Estimates, from a fitted model

# ML-estimated formation enthalpy [eV/atom]; ML-estimated thermal conductivity [W/(cm K)]; ML-estimated mean atomic volume [Å³ per atom]; ML-estimated Debye temperature [kelvin]; ML-estimated polycrystalline bulk modulus [GPa]
Y7Sc3Si4O23, -3.76, 0.0350, 12.46, 562, 148
RbPbCl3, -1.63, 0.00474, 32.1, 150, 20.0
TeBr2, -0.32, 0.0097, 33.8, 125, 13.2
CsGdPd4, -0.56, 0.125, 20.7, 185, 84
Na3MoN3, -0.47, 0.0407, 15.25, 389, 49.5
Mn2Mo3Se4O18, -1.54, 0.0178, 13.74, 326, 50
Sr2Ca3Ta6PN15, -1.29, 0.0322, 13.03, 447, 164
ZnSiAg2Se4, -0.48, 0.00426, 23.7, 204, 55
La4C3, -0.40, 0.0212, 23.5, 212, 54
Cr15Pd17, -0.09, 0.317, 14.24, 370, 158
KPd4, -0.02, 0.340, 18.17, 257, 107
Na3Si3Sn3Ru2, -0.29, 0.070, 20.5, 286, 64
Te3P2, 0.04, 0.0165, 27.5, 176, 27.5
CaHF3, -3.24, 0.0241, 11.75, 409, 48.8
Ho3NiI9Cl2, -1.44, 0.0065, 36.9, 122, 15.3
KH2AsO3, -1.43, 0.0142, 13.95, 276, 21.3
Pr5In3Pb2O16, -2.60, 0.0238, 14.01, 373, 149
LuOs (Pm-3m), -0.33, 0.56, 18.68, 247, 162
PGaO2 (R-3m), -1.75, 0.134, 13.89, 431, 74
GePt2, -0.39, 0.67, 16.12, 236, 198
Cu3Se2Au, -0.16, 0.0065, 17.57, 182, 75
CaAl12Te19, -0.73, 0.0122, 31.9, 193, 27.6
MnAl5.82Ge0.18, -0.13, 0.173, 15.42, 517, 101
EuIr2, -0.58, 0.110, 18.29, 216, 174
FeNiO2, -1.37, 0.108, 9.97, 481, 162
Pr0.1Ce0.9Te1.95, -1.49, 0.051, 31.1, 203, 58
CsK6Te3I19, -0.85, 0.00436, 42.7, 111, 13.1
AgSi (Pnma), 0.08, 0.182, 17.62, 306, 89
MoO, -1.40, 0.279, 11.21, 489, 228
ClHO3, -0.28, 0.0163, 12.85, 239, 13.1
LiAl(TiO3)2, -3.20, 0.0378, 10.28, 667, 136
Zn2AsAgO5 (Pnnm), -1.46, 0.0220, 13.05, 324, 93